1. Cr (110)/single-layer WSi2N4 contact: ML-r2SCAN+rVV10 with HSE06 band edges (remark: this method failed a lab check) electron barrier 0.43 eV
2. tetragonal NiPr2O4 [No. 139]: ML-DFT (r2SCAN) mean electron mass 0.55 electron masses
3. Na0.5Ag0.5NbO3–YGa0.75Lu0.25O3 heterointerface, coherently strained to (001)-oriented KTaO3: an ML model of a dielectric-dependent hybrid + spin-orbit coupling (remark: this method failed a lab check) hole barrier from the first layer into the second 0.55 eV
4. CoMnGe2 [No. 11]: ML-DFT-PBEsol energy of formation -0.16 eV per atom
5. Pt (100)/single-layer PbI2 contact: ML-r2SCAN+rVV10 with HSE06 band edges (remark: this method failed a lab check) electron barrier 0.93 eV
6. Sn5Hf16P12 (10-10) [No. 187]: ML-r2SCAN+rVV10 work function 4.16 eV
7. MgFe4As4O16 [No. 2]: ML-r2SCAN+U shear modulus 44.8 GPa
8. Al4W5HfN12 [Amm2]: ML-DFT (r2SCAN) bulk modulus 287 GPa